Surrogate-model predictions

Within ML-estimated r2SCAN+rVV10, Cu (100) (Fm-3m) grown on CuI (110) (F-43m) (remark: this method failed a lab check: work of separation) is found to have a work of separation per unit area of 1.13 J m⁻².
Within ML-estimated r2SCAN+rVV10, Pt (100) (Fm-3m) grown on MgPd (111) (Pm-3m) is found to have a work of separation per unit area of 3.72 J m⁻².
I4/m Nb5Se4(110) on Pnma IrGe(101) was studied in ML-estimated r2SCAN+rVV10, where its work of separation per unit area equals 1.65 J m⁻².
Within ML-estimated r2SCAN+rVV10, I41md NbAs(101) on Pm-3n W(111) is found to have a work of separation per unit area of 4.65 J m⁻².
Within ML-estimated r2SCAN+rVV10, P42/mnm TiO2(110) on Fm-3m KBr(110) is found to have a work of separation per unit area of 0.61 J m⁻².
CoPt (101) (P4/mmm) grown on NbAs (103) (I41md) was studied in ML-estimated r2SCAN+rVV10, where its work of separation per unit area equals 2.74 J m⁻².
Within ML-estimated r2SCAN+rVV10, Pd3Sn (111) (Pm-3m) grown on K2Te (111) (Fm-3m) (remark: this method failed a lab check: work of separation) is found to have a work of separation per unit area of 0.69 J m⁻².
Ta2Ni (110) (I4/mcm) grown on BaZrO3 (100) (Pm-3m) was studied in ML-estimated r2SCAN+rVV10 (remark: this method failed a lab check: work of separation), where its work of separation per unit area equals 2.8 J m⁻².
Within ML-estimated r2SCAN+rVV10, YCuS2 (101) (Pnma) grown on RbTmS2 (10-11) (R-3m) is found to have a work of separation per unit area of 0.72 J m⁻².
SrHg (111) (Pm-3m) grown on LaMg (100) (Pm-3m) was studied in ML-estimated r2SCAN+rVV10, where its work of separation per unit area equals 1.49 J m⁻².
Ca(001) on OsB2(110) (ruthenium diboride structure) was studied in ML-estimated r2SCAN+rVV10 (remark: this method has passed no lab check, and failed one on pairs that react), where its interface separation energy equals 2.53 J m⁻².
Within ML-estimated r2SCAN+rVV10, Ni (001)/Ta2C (0001) (remark: this method has passed no lab check, and failed one on pairs that react) is found to have an interface separation energy of 5.67 J m⁻².